S₆₇Si₁₇Ge₁₆ glass was studied in an ML model of a learned potential, where its density equals 1.92 g/cm3.
IrNb₂W (F4̄3m, no. 216) was studied in ML-r²SCAN, where its intraband plasma frequency equals 5.74 eV.